compound  symmetry  method  ħω_p [eV]
Fe4LaSi2  #140  ML-DFT-r2SCAN  3.13